formula; symmetry; functional; estimated band gap [eV]
Sr3Y3MoWN9; No. 15; ML-HSE06; 2.70
Rb4Ba7CaSb4O20; Pmma; ML-HSE06; 3.94
CsSH; I4/m; ML-G0W0 with spin-orbit coupling; 5.79
NaMg2Si2N7; I-42d; ML-GW (G0W0 from r2SCAN); 5.27